Surrogate-model predictions

the Ir₃Si (101) [I4/mcm]/K (110) [Im3̄m] interface was studied in ML-estimated r2SCAN+rVV10, where its ideal work of separation equals 1.47 J m⁻².
Within ML-estimated r2SCAN+rVV10, the Nb₂Se₉ (001) [P1̄]/MgO (100) [Fm3̄m] interface is found to have an ideal work of separation of 0.26 J m⁻².
Within ML-estimated r2SCAN+rVV10, the PtCoO₂ (011̄2) [R3̄m]/TiTe₂ (0001) [P3̄m1] interface is found to have an ideal work of separation of 0.58 J m⁻².
Within ML-estimated r2SCAN+rVV10, a Bi (0001) coating on Ni₂Si (101) (remark: this method has passed no lab check, and failed one on pairs that react) is found to have an ideal work of separation of 1.48 J m⁻².
Within ML-estimated r2SCAN+rVV10, the PtSi (011) [Pnma]/MoO₂ (100) [P4₂/mnm] interface is found to have an ideal work of separation of 1.4 J m⁻².
Within ML-estimated r2SCAN+rVV10, the CoSi₂ (111) [Fm3̄m]/CuScO₂ (101̄0) [P6₃/mmc] interface (remark: this method failed a lab check: work of separation) is found to have an ideal work of separation of 1.13 J m⁻².
the BaF₂ (111) [Fm3̄m]/CdSnAs₂ (110) [I4̄2d] interface was studied in ML-estimated r2SCAN+rVV10, where its ideal work of separation equals 0.31 J m⁻².
Within ML-estimated r2SCAN+rVV10, the FeAs₂ (010) [Pnnm]/TiO₂ (112) [I4₁/amd] interface is found to have an ideal work of separation of 1.24 J m⁻².